The (110) surface of Ag2BeSiTeS3 (Cm) was studied in ML-r²SCAN+rVV10, where its γ_surf equals 0.5 J/m^2.
Hf2N2S (P63/mmc) was studied in ML-r2SCAN (remark: without LO-TO splitting), where its highest phonon wavenumber at q = 0 (without LO–TO splitting) equals 662 cm^-1.
Within ML-PBEsol, the (001) facet of Ce3C2 (Fddd) is found to have a γ_surf of 0.9 J/m^2.
a-HfO2 with a Ba3Sr overlayer, with 7 O/nm² at the interface was studied in ML-r2SCAN (remark: a learned potential made the glass), where its unrelaxed work of separation equals 3.0 J/m^2.